Learned estimates of DFT results for possibly hypothetical materials (not calculations).

GaYCa₂O₅ (No. 62) by ML-r²SCAN+U and HSE06 → static dielectric constant 14.3
Al₂Sr₄TeO₁₀ (No. 205) by ML-r²SCAN and HSE06 → static dielectric constant 14.9
K₂ZnSe₂O₆ (No. 166) by ML-r²SCANh → static dielectric constant 8.8
Ca₃AsP (No. 14) by ML-r²SCAN and r²SCAN+rVV10 → static dielectric constant 16.6
AcAgC₂O₆ (No. 15) by ML-DFT (r2SCAN) → static dielectric constant 8.9
Be₃SiTe₅ (No. 4) by ML-DFT (r2SCAN) → static dielectric constant 9.3
CuGeAsS (No. 160) by ML-hybrid DFT (HSE06) → static dielectric constant 12.7
TiFeB₂O₆ (No. 1) by ML-DFT (r2SCAN) → static dielectric constant 14.1
Al2CrF9 (P-3m1) by ML-r²SCAN+U and HSE06 → static dielectric constant 4.74
Gd₃BO₆ (No. 36) by ML-r²SCAN, with HSE06's ε∞ → static dielectric constant 14.6
MgP₂ (No. 33) by ML-DFT (r2SCAN) → static dielectric constant 8.5
AlCaON (No. 26) by ML-r²SCANh → static dielectric constant 10.3
Na3NO4 (Pbca) by ML-DFT (r2SCAN) → static dielectric constant 6.12
PbCu₃CdI₁₂ (No. 2) by ML-PBEsol+U → static dielectric constant 14.5
ordered Ba₀.₅Ca₀.₅Ga₂O₄ (No. 44) by ML-DFT (r2SCAN) → static dielectric constant 11.5
Bi₂Pa₂Np₂Ca₂Li₂O₁₉ (No. 2) by ML-DFT (r2SCAN) → static dielectric constant 18.6